Values estimated by a neural network for possibly hypothetical materials (not simulated directly)

Fr3Pa3GaPO12 [P1], (011) surface plane
functional: ML-r²SCAN+rVV10
ionization potential (IP): 4.21 eV

Hg3Cd4Se6I2 [Cm], (131) surface plane
functional: ML-r²SCAN+rVV10
ionization potential (IP): 5.95 eV

Cu2HfO3 [Pmmn], (010) surface
functional: ML-r²SCAN+rVV10
ionization potential (IP): 4.96 eV

BaSrMgTeO6 [P4/nmm], (100) surface
functional: ML-r²SCAN+rVV10
ionization potential (IP): 5.12 eV

YPS [Pnma], (210) surface plane
functional: ML-r²SCAN+rVV10
ionization potential (IP): 4.58 eV

Rb2NiZnBr4 [I-42m], (102) surface plane
functional: ML-DFT (r2SCAN)
ionization potential (IP): 4.41 eV

HfPb2O4 [P42/mbc], (100) surface plane
functional: ML-DFT (r2SCAN)
ionization potential (IP): 4.97 eV

Rb2FeS2O2 [Cc], (010) surface plane
functional: ML-DFT (r2SCAN)
ionization potential (IP): 3.91 eV